Estimates for ideal, clean interfaces

orthorhombic Na$_2$S$_5$(110)/cubic InP(110) interface / estimated r²SCAN+rVV10 / work of separation: 0.48 J/m²
hexagonal Ti$_5$Si$_3$(10$\bar{1}$0)/tetragonal ZrH$_2$(101) interface / estimated r²SCAN+rVV10 / work of separation: 3.09 J/m²
Fm-3m TbAs(100) on P63/mmc LiNbO2(0001) / estimated r²SCAN+rVV10 (remark: this method failed a lab check: work of separation) / work of separation: 0.69 J/m²
hexagonal ScB$_2$(0001)/cubic TmMg(100) interface / estimated r²SCAN+rVV10 / work of separation: 4.36 J/m²
tetragonal Hf$_2$Ge(101)/tetragonal CaO$_2$(001) interface / estimated r²SCAN+rVV10 (remark: this method failed a lab check: work of separation) / work of separation: 8.22 J/m²
hexagonal V$_2$AlC(10$\bar{1}$0)/hexagonal SrCuAs(10$\bar{1}$0) interface / estimated r²SCAN+rVV10 (remark: this method failed a lab check: work of separation) / work of separation: 0.94 J/m²
cubic Au(110)/monoclinic GdNbO$_4$(110) interface / estimated r²SCAN+rVV10 (remark: this method failed a lab check: work of separation) / work of separation: 0.87 J/m²
tetragonal PdS(001)/cubic Mg$_3$NF$_3$(100) interface / estimated r²SCAN+rVV10 / work of separation: 1.07 J/m²
Pm-3m Cu3Au(111) on Fd-3m LaRu2(111) / estimated r²SCAN+rVV10 / work of separation: 2.63 J/m²
Ga(010) on rhenium trioxide-type ReO$_3$(110) / estimated r²SCAN+rVV10 (remark: this method has passed no lab check, and failed one on pairs that react) / work of separation: 0.97 J/m²
P63/mmc Be(10-10) on C2/m Al2O3(100) / estimated r²SCAN+rVV10 (remark: this method failed a lab check: work of separation) / work of separation: 0.51 J/m²
Pnma Cr3C2(100) on C2/m Sr2Ru3O10(10-1) / estimated r²SCAN+rVV10 / work of separation: 5.05 J/m²
orthorhombic LaYO$_3$(001)/rhombohedral NaLuS$_2$(10$\bar{1}$4) interface / estimated r²SCAN+rVV10 / work of separation: 1.13 J/m²
tetragonal VNi$_3$(101)/tetragonal TiH$_2$(101) interface / estimated r²SCAN+rVV10 / work of separation: 3.43 J/m²
tetragonal Mo$_2$N(001)/trigonal CdAs$_2$O$_6$(10$\bar{1}$2) interface / estimated r²SCAN+rVV10 (remark: this method failed a lab check: work of separation) / work of separation: 2.25 J/m²
rhombohedral PdCoO$_2$(0001)/tetragonal ZrO$_2$(101) interface / estimated r²SCAN+rVV10 (remark: this method failed a lab check: work of separation) / work of separation: 2.32 J/m²
tetragonal SrNb$_4$O$_6$(001)/cubic AuZn(100) interface / estimated r²SCAN+rVV10 / work of separation: 1.35 J/m²
cubic NdCd(111)/hexagonal Tm(0001) interface / estimated r²SCAN+rVV10 / work of separation: 2.21 J/m²
tetragonal CoGa$_3$(001)/cubic Si(100) interface / estimated r²SCAN+rVV10 (remark: this method failed a lab check: work of separation) / work of separation: 2.53 J/m²
tetragonal IrO$_2$(100)/cubic TmIn$_3$(110) interface / estimated r²SCAN+rVV10 / work of separation: 3.93 J/m²
Os(0001) on Ti-terminated 312 MAX-type Ti$_3$AlC$_2$(0001) / estimated r²SCAN+rVV10 (remark: this method has passed no lab check, and failed one on pairs that react) / work of separation: 5.66 J/m²
cubic VIr$_3$(110)/monoclinic CoGe(001) interface / estimated r²SCAN+rVV10 / work of separation: 4.63 J/m²
hexagonal NbGe$_2$(10$\bar{1}$1)/hexagonal Nb$_3$Te$_4$(10$\bar{1}$0) interface / estimated r²SCAN+rVV10 / work of separation: 1.38 J/m²
F-43m TaRuSb(110) on Pm-3m BaZrO3(100) / estimated r²SCAN+rVV10 / work of separation: 1.66 J/m²